{"formula": "YPt₃Al₂", "sg": "No. 194", "xc": "ML-r2SCAN", "interband part of Im ε(ω) at a photon energy of 5 eV": 8.21}
{"formula": "Ba₄TeSeS₁₀", "sg": "No. 176", "case": "at 300 K", "xc": "ML-r²SCAN+rVV10", "percent 4-phonon contribution to τ⁻¹ of heat-carrying phonons": 8.1}
{"formula": "SrGeOSe₂", "sg": "No. 19", "case": "at 300 K", "xc": "ML-r2SCAN", "median velocity of the phonons responsible for heat conduction [km s⁻¹]": 1.66}
{"formula": "ZrInPd₂P₂", "sg": "No. 119", "xc": "ML-r2SCAN", "interband part of Im ε(ω) at a photon energy of 2 eV": 18.2}
{"formula": "Ti₂NbCr₅", "sg": "No. 139", "xc": "ML-r2SCAN", "optical absorption per unit volume of a small spherical particle in water between 400 and 700 nm [μm²/μm³]": 8.27}
{"formula": "AuSb2As", "sg": "Cm", "xc": "ML-r2SCAN", "heat of formation with spin-orbit effects included [eV/atom]": 0.03}
{"formula": "CuScGaF₇", "sg": "No. 2", "xc": "ML-HSE06", "estimated band gap with SOC [eV]": 3.55}
{"formula": "Zr₂TiNbNiTe₃", "sg": "No. 1", "xc": "ML-r2SCAN", "ε_2 at 633 nm": 15.8}
{"formula": "Pd₂Pt₃AgGa₄", "sg": "No. 164", "xc": "ML-r2SCAN", "elastic stiffness constant C13 [GPa]": 118}
{"formula": "Sr₂Au₇Al₁₂", "sg": "No. 174", "xc": "ML-r2SCAN", "Poisson ratio": 0.335}
{"formula": "SrIr₄Sb₁₂", "sg": "No. 204", "xc": "ML-r2SCAN", "N(E_F) including spin-orbit coupling [per eV per atom]": 0.375}
{"formula": "TlAlS₂", "sg": "No. 140", "xc": "ML-r²SCAN+rVV10", "effective mass of holes in the c direction [m0]": 1.62}